Within ML-HSE06 hybrid DFT, Zn₂AlSbN₄ [I4̄, tetragonal] is found to have an estimated band gap of 2.41 eV.
Within ML-r2SCAN meta-GGA, glassy Si₀.₄La₀.₂₃Al₀.₁₉Ti₀.₁₈O₁.₇₉ (remark: a learned potential made the glass) is found to have a formation energy of -3.21 eV/atom.
Within ML-HSE06 hybrid DFT, a F atom occupying an O lattice site (F_O) in RaGeTeO₆ [P6̄c2, hexagonal] (remark: further charges may be stable) is found to have a transition level above valence band (+1/0) of 3.73 eV.
glassy Si₀.₆Mg₀.₂₅Sc₀.₁₅O₁.₆₇₅ was studied in an ML model of a learned potential, where its density equals 2.61 g/cm³.
CuNi3O4 [I4/mcm] was studied in ML-r2SCAN+U+rVV10, where its estimated band gap equals 1.00 eV.
CaPb [Fm3̄m, cubic] was studied in ML-PBEsol+SOC, where its phonon-limited resistivity at 300 K equals 27.5 μΩ cm.
Within ML-r2SCAN meta-GGA, Nd3Ti7Ge4Ru6C3 [P21/m] is found to have a plasma frequency of 1.95 eV.
Within ML-r2SCAN meta-GGA, Ce2HoS5 [Pnma] (remark: without LO-TO splitting) is found to have a highest zone-center phonon frequency of 329 cm-1.
Within ML-r2SCAN+rVV10 with HSE06 band edges, cubic SrTiO₃(100) on an orthorhombic Ba₂ZnSb₂(010) substrate is found to have a valence offset (film less substrate) of -3.31 eV.
Within ML-r2SCAN+rVV10, a film of cubic CdS(110) on cubic NaBr(100), lattice match 3 (remark: this method failed a lab check) is found to have a work of separation of 0.31 J/m².
amorphous Bi81Si19 oxide was studied in ML-r2SCAN+rVV10 (remark: a learned potential made the glass), where its density equals 7.64 g/cm³.
Within ML-r2SCAN meta-GGA, SrBeB₂Te₅ [C2, monoclinic] is found to have a static dielectric constant of 12.0.
monolayer SnSe on Pt(110) was studied in ML-r2SCAN+rVV10, where its unrelaxed work of separation equals 3.30 J/m².
V3Al2Ga [P4/mmm] was studied in ML-r2SCAN meta-GGA, where its shear modulus equals 82 GPa.
Within ML-r2SCAN meta-GGA, Rb₂TeCl₂F₄ [P1̄, triclinic] is found to have a mean electron effective mass of 2.23 m_e.
Bi₇Ta₃O₁₈ [P1, triclinic] was studied in ML-r2SCAN+rVV10, where its mean electron effective mass equals 1.18 m_e.
a film of NaCl-type ThSe(100) on orthorhombic Te₂SO₇(110) was studied in ML-r2SCAN+rVV10 (remark: this method failed a lab check), where its work of separation equals 2.57 J/m².
Within ML-r2SCAN+rVV10, a neutral Pd vacancy (V_Pd) in NiPdSe₄ [P2/m, monoclinic] (Pd-rich chemical potentials) is found to have a formation energy of 2.34 eV.
Pnma LaYO3(110) on F-43m TmNiSb(100), fit 2 was studied in ML-r2SCAN+rVV10 with HSE06 band edges (remark: 4f levels left out), where its valence offset (film less substrate) equals -3.56 eV.
BL LaHI₂ was studied in ML-r2SCAN+rVV10 (remark: this method failed a lab check), where its work of separation equals 0.206 J/m².
Within an ML model of a dielectric-dependent hybrid+SOC, K₀.₅Na₀.₅SbO₃/PbTiO₃, (001) orientation, at the in-plane lattice constant of Sr₀.₅Ca₀.₅HfO₃ (remark: this method failed a lab check) is found to have a hole barrier from the first layer into the second of -1.52 eV.
Within an ML model of the study of adsorption in HSE06 (starting from r2SCAN's structures), a (100) slab of zirconium(IV) oxide (ZrO₂) [P2₁, monoclinic] is found to have an adsorption energy of F by HSE06 of 1.14 eV.
Within ML-r2SCAN with HSE06 band edges, Ge(110) covered by Nb₃Rh (remark: this method failed a lab check) is found to have an electron barrier of 0.55 eV.
W₁₆BGe₁₄N(001) [P4̄2m, tetragonal] was studied in ML-r2SCAN meta-GGA, where its surface energy equals 1.34 J/m2.